Machine-learning estimates for materials that may not exist (not calculations):

[ML-r2SCAN+rVV10] anosovite-type Ta₃N₅(001)/ilmenite-type CaSnO₃(011̄2) stack, fit 2 (remark: this method failed a lab check): work of separation = 1.9 J/m²
[ML-HSE] kieserite (MgSO₄·H₂O), (111̄)-oriented surface, from the bulk band edges: ionization energy = 9.1 eV
[ML-r²SCAN] Zr₅Sc₂B₁₂N [R3̄m], (0001)-oriented surface: surface energy = 3.3 J/m2
[ML-r²SCAN] Sn₈HgBa₁₅O₃₂ [Pm], (100)-oriented surface: surface energy = 0.8 J/m2
[ML-r²SCAN] InPd₂Lu₂ [P4/mbm]: formation energy = -0.9 eV/atom
[ML-HSE06+SOC] In₀.₉₃₇₅Al₀.₀₆₂₅As₀.₁₂₅P₀.₈₇₅/Zn₀.₄₃₇₅Hg₀.₅₆₂₅Se (substrate: Hg₀.₅₆₂₅Zn₀.₄₃₇₅Se(001)) (remark: this method failed a lab check): electron barrier from the first layer into the second = -0.7 eV
[ML-HSE06+SOC] In0.625Ga0.375Sb/Al0.9375Ga0.0625Sb on GaSb(110) (remark: this method failed a lab check): electron barrier from the first layer into the second = 0.5 eV
[ML-HSE06+SOC] In0.125Ga0.875As0.25Sb0.75/AlAs0.1875Sb0.8125 on Al0.125Ga0.875Sb(001) (remark: this method failed a lab check): hole barrier from the first layer into the second = 0.5 eV
[ML-r²SCAN] Mn₃La₉O₂ [P3̄m1], neutral Mn vacancy, Mn-rich regime: formation energy = 0.7 eV
[ML-r²SCAN] AlAgLi₂As₂ [Ibam]: formation energy = -0.6 eV/atom
[ML-r2SCAN+rVV10] amorphous Zn68Si16In9Sn7 oxide (remark: a learned potential made the glass): Young's modulus = 94 GPa
[ML-r²SCAN] KHF2 [I4/mcm] (remark: without LO-TO splitting): highest zone-center phonon frequency = 1393 cm-1
[ML-r²SCAN] Tl(O2)(PO4) [P21/c]: hole mass = 7 m_e
[ML-r²SCAN] TaTiMn2Cu2 [P-1]: bulk modulus = 128 GPa
[ML-r²SCAN] Pd₈Sc₂Te [P4/mmm]: estimated band gap = 0.0 eV
[ML-r²SCAN] Pd₂Ga on top of CdZnTe₂(001): interface energy = 0.8 J/m²
[ML-r2SCAN+U] PbNa₂P₄O₁₂ [Pnma]: mean electron effective mass = 2.0 m_e
[ML-r2SCAN+rVV10 and HSE06] linarite (PbCuSO₆H₂): electronic permittivity = 3.3
[ML-r2SCAN+rVV10] ThCu₂Tl₂Te₄ [C2/m]: estimated band gap = 0.8 eV
[ML-r²SCAN] a-ZrO₂ with a crystalline TaWN₂ metal gate (remark: a learned potential made the glass): unrelaxed work of separation = 1.4 J/m²
[ML-r²SCAN] amorphous Al37Si35Ta21Ti7 oxide (remark: a learned potential made the glass): formation energy = -3.0 eV/atom
[ML-HSE] non-crystalline Si-La-Y-Al-O-N (cation ratio Si:La:Y:Al = 86:7:4:3, N/(N+O) = 0.09) (remark: a learned potential made the glass): estimated gap with tail states = 5.0 eV
[ML-r2SCAN+rVV10] SnIn₂MgSb₄ [P3₁12]: formation energy = -0.1 eV/atom
[ML-r2SCAN+rVV10] amorphous La₂O₃–Al₂O₃–ZrO₂ (71.6 mol% La₂O₃, 11.9 mol% Al₂O₃, 16.5 mol% ZrO₂) (remark: a learned potential made the glass): formation energy = -3.6 eV/atom